These calculated values have been blurred a little, so none is exact.

With the approximate HSE06 functional, the migration barrier for 3D diffusion for Ti_i migration in fluorite-type CaF2 (+2 charge state, unpaired electrons: 2) works out to 3.62 eV.
In the approximate r2SCAN+rVV10 with HSE06 band edges description of the Bi2Te2Se/WSi2N4 vdW heterojunction (remark: this method failed a lab check: barrier for holes), the barrier height for holes going from WSi2N4 to Bi2Te2Se is about 0.25 eV.
If you need the barrier height for holes going from WSSe to PtS2 for the PtS2/WSSe vdW heterojunction (remark: this method failed a lab check: barrier for holes), approximate r2SCAN+rVV10 with HSE06 band edges gives 1.9 eV.
For Si0.5Ge0.5 on Ge(001) with a substitutional Sn impurity (Ge or Si site) at the interface (1.55×10¹⁴ atoms/cm²) (remark: the alloy is an ordered stand-in), we find the approximate r2SCAN solute partitioning energy from germanium into Si0.5Ge0.5 to be about -0.10 eV.
Note that the approximate r2SCAN trap level E_t − E_v (0/-2) for Al on Si's site next to interstitial H in 4H-SiC (P63mc) is 2.86 eV.
The approximate r2SCAN lowest site segregation energy ΔE_seg for the Pt(Te) alloy at 450 K is -1.31 eV.
The barrier height for electrons going from BiOCl to CH that approximate r2SCAN+rVV10 with HSE06 band edges assigns to the CH/BiOCl vdW heterojunction is 3.48 eV.
The approximate HSE06 functional places the E(impurity at interface) − E(impurity in bulk Si) for carbon occupying germanium or silicon sites at the interface of silicon grown on (001)-oriented Si0.75Ge0.25 (1.66×10¹⁴ atoms/cm²) (remark: the alloy is an ordered stand-in) at about -0.1 eV.
